Surrogate-model predictions

## wurtzite GaN, Li_Ga-Ti_Ga complex
ML-estimated HSE06 results
remark: shallow levels aren't counted
location of ε(0/-1) above the valence band edge: 0.71 eV

## monoclinic ZrO2 in P21/c, single Te atom replacing O next to a single Ga atom replacing Zr
ML-estimated HSE06 results
remark: shallow levels aren't counted
(+7/+5) level measured from the valence band maximum: 0.33 eV

## polar orthorhombic HfO2 in Pca21, Na at a site normally held by Hf directly beside Re at a site normally held by Hf
surrogate HSE06 results
remark: shallow levels aren't counted
energy of the -1/-2 transition above the valence band top: 3.26 eV

## θ-Al2O3, Si_Al-Be_i complex
ML-estimated HSE06 results
remark: shallow levels aren't counted
+3/+1 ionization level above the VBM: 4.15 eV

## low quartz (SiO2), complex of a single Te atom replacing O and substitutional Sn on the Si site at nearest-neighbour separation
surrogate HSE06 results
remark: shallow levels aren't counted
location of ε(-1/-2) above the valence band edge: 7.46 eV